Estimates for ideal, clean interfaces

estimated r2SCAN+rVV10 gives LaCu2 (0001) [P6/mmm] grown on SrCuAs (10-12) [P63/mmc] (remark: this method failed a lab check: work of separation) a work of separation of 1.74 J/m².

estimated r2SCAN+rVV10 predicts that ZrTe5 (010) [Cmcm] grown on CaMg2Sb2 (0001) [P-3m1] (remark: this method failed a lab check: work of separation) has a work of separation of 0.35 J/m².

estimated r2SCAN+rVV10 gives Os (0001) on a TiAl-terminated Ti3AlC (001) (antiperovskite structure) substrate (remark: this method has passed no lab check, and failed one on pairs that react) a work of separation of 4.48 J/m².

estimated r2SCAN+rVV10 gives Si (111) [Fd-3m] grown on K2O (111) [Fm-3m] a work of separation of 0.54 J/m².

estimated r2SCAN+rVV10 predicts that F-43m CuI(100) on F-43m GaSb(100) has a work of separation of 0.68 J/m².

estimated r2SCAN+rVV10 predicts that R-3m RbSmS2(10-14) on Fm-3m PbS(110) has a work of separation of 0.54 J/m².

estimated r2SCAN+rVV10 gives Sn (100) [I41/amd] grown on PbS (110) [Fm-3m] (remark: this method failed a lab check: work of separation) a work of separation of 0.64 J/m².

estimated r2SCAN+rVV10 predicts that TaSb2 (001) [C2/m] grown on TiAl (101) [P4/mmm] has a work of separation of 3.26 J/m².

estimated r2SCAN+rVV10 predicts that Cu3NbS4 (110) [P-43m] grown on Mg2Sn (110) [Fm-3m] has a work of separation of 0.82 J/m².

estimated r2SCAN+rVV10 predicts that Mo(110) on TiSi2(010) (C54 structure) (remark: this method has passed no lab check, and failed one on pairs that react) has a work of separation of 4.23 J/m².

estimated r2SCAN+rVV10 gives RhSi (110) [P213] grown on CuRhO2 (10-14) [R-3m] (remark: this method failed a lab check: work of separation) a work of separation of 2.63 J/m².

estimated r2SCAN+rVV10 gives Cu (111) on a Mo2N (101) (anti-anatase structure) substrate (remark: this method has passed no lab check, and failed one on pairs that react) a work of separation of 2.81 J/m².

estimated r2SCAN+rVV10 gives P4132 Ta3Al2C(100) on Pnma GeS(100) (remark: this method failed a lab check: work of separation) a work of separation of 1.91 J/m².

estimated r2SCAN+rVV10 predicts that PdHg (101) [P4/mmm] grown on AgAlO2 (11-20) [P63/mmc] (remark: this method failed a lab check: work of separation) has a work of separation of 1.05 J/m².

estimated r2SCAN+rVV10 predicts that Sc (0001) on an O-terminated PdCoO2 (0001) (delafossite structure) substrate (remark: this method has passed no lab check, and failed one on pairs that react) has a work of separation of 6.62 J/m².

estimated r2SCAN+rVV10 gives Pd3Sn (100) [Pm-3m] grown on Ga (111) [Cmce] a work of separation of 3.58 J/m².

estimated r2SCAN+rVV10 gives RbSmO2 (10-14) [R-3m] grown on CsO (011) [Immm] a work of separation of 0.26 J/m².

estimated r2SCAN+rVV10 predicts that CaAg (001) [Cmcm] grown on LaCuOSe (101) [P4/nmm] (remark: this method failed a lab check: work of separation) has a work of separation of 1.22 J/m².

estimated r2SCAN+rVV10 predicts that SiO2 (10-10) [P3221] grown on AgScO2 (11-20) [R-3m] has a work of separation of 2.67 J/m².

estimated r2SCAN+rVV10 gives Tm2O2S (0001) [P-3m1] grown on Si3N4 (0001) [P63/m] a work of separation of 3.46 J/m².

estimated r2SCAN+rVV10 gives CaAg (001) [Cmcm] grown on C (0001) [P63/mmc] a work of separation of 0.66 J/m².

estimated r2SCAN+rVV10 predicts that W2C (010) [Pbcn] grown on HoTl (110) [Pm-3m] has a work of separation of 3.62 J/m².

estimated r2SCAN+rVV10 gives LaPd3 (110) [Pm-3m] grown on ZnS (100) [F-43m] (remark: this method failed a lab check: work of separation) a work of separation of 1.96 J/m².

estimated r2SCAN+rVV10 gives MoSi2 (001) [I4/mmm] grown on CoSi2 (110) [Fm-3m] a work of separation of 3.02 J/m².